Rough figures, taken from calculations and perturbed at random.

The table lists the approximate r²SCAN segregation energy (from the interior of Si) for the GaP/Si(001) heterojunction with O incorporated interstitially at the interface (0.84×10¹⁴ per cm²) as about -0.08 eV.
The value we adopt for the approximate r2SCAN+rVV10 with HSE06 band edges hole barrier from the lower sheet into the upper of a vertical PtSeTe/palladium diselenide heterostructure of monolayers (remark: this method failed a lab check: barrier for holes) is about -1.0 eV.
This section concerns a vacancy of O next to interstitial H in α-Al2O3 (R-3c), whose binding energy (positive if they attract) (Fermi level at the valence band's top) in approximate HSE is about 0.1 eV.
Turning to Sb in place of Ge or Si at the interface of Si on Si0.75Ge0.25(001) (1.66×10¹⁴ per cm²) (remark: the alloy is an ordered stand-in), the approximate HSE segregation energy (from the interior of Si) amounts to about -0.1 eV.
In the case of a H–vacancy defect pair (Hᵢ–V_{O}) in ordered Hf₀.₅Zr₀.₅O₂ (Pc, no. 7, an ordered alloy) (remark: the atom fills the vacancy), the binding energy (positive if they attract) (v_O(0) + H_i(+1) → v_O–H_i(+1)) from approximate r²SCAN is about 2.73 eV.
Applied to a vacancy–F defect pair (VZn–FO) in zincite (zinc oxide), approximate r²SCAN gives the lowest energy found relative to the nearest pair (charge -1, 3.23 Å apart) as 0.71 eV.
The approximate HSE06 (VASP, unrelaxed) value of the shift of the electron barrier for S_Ge at the a-Ti₀.₆₂(Si,Ge)0.38/Si₀.₅Ge₀.₅ interface (layer 3, site 3, neighbors: 1 Ti + 1 Ge + 2 Si, sample 3) is -0.68 eV.
Method: approximate r²SCAN; property: energy relative to the main interface site (as an interstitial, in the interior of In0.5Al0.5As); structure: Cu_i at the In₀.₅Al₀.₅As/InP(001) heterointerface (1.43×10¹⁴ per cm²); value: 0.1 eV.
Q: What is the approximate r2SCAN (Ansatz, relaxing) segregation energy per defect for a Ru (112̄1) grain boundary with O at interstitial site 1 and C at interstitial site 3? A: -0.19 eV.
In the case of Re in Co at 450 K, the segregation energy at the deepest site from approximate r²SCAN is -0.54 eV.
With approximate HSE, the transition level above valence band (0/-2) for a Mg–Hf defect pair (MgZr–HfZr) in monoclinic zirconia (P2₁/c, no. 14) is 1.73 eV.
At the approximate r2SCAN (Ansatz, relaxing) level, the segregation energy per defect for a (10-14) grain boundary in Ru with S in hole 1 is -2.75 eV.
Method: approximate r2SCAN+rVV10 with HSE06 band edges; property: hole barrier from the lower sheet into the upper; structure: a vertical MoₓW₁₋ₓS₂ (x = 0.5)/germanium diiodide heterostructure of monolayers (remark: this method failed a lab check: barrier for holes); value: about -0.71 eV.
When a Sn–Se defect pair (SnIn–SeP) in zinc-blende indium phosphide is treated with approximate r²SCAN, the lowest energy found relative to the nearest pair (charge +2, 4.9 Å apart) is -0.40 eV.
Our approximate r2SCAN+rVV10 with HSE06 band edges estimate of the electron barrier from the lower sheet into the upper for a vertical boron nitride/WTeSe heterostructure of monolayers is about 2.67 eV.
